Ir3Y2Zn in R-3m, no. 166
functional: ML-r²SCAN
smallest principal plasma frequency: 3.60 eV

As3CSc8Se3 in R-3m, no. 166
functional: ML-r²SCAN
smallest principal plasma frequency: 2.57 eV